# A fitted model's guesses for materials that may not exist (not simulated directly)

Ir2RuNi2 [C2/m], (20-1) slab by ML-r²SCAN+rVV10 -> E_surf 2.9 J/m2
Sc3S2 [R-3c], (01-12) surface by ML-DFT-r2SCAN -> E_surf 0.9 J/m2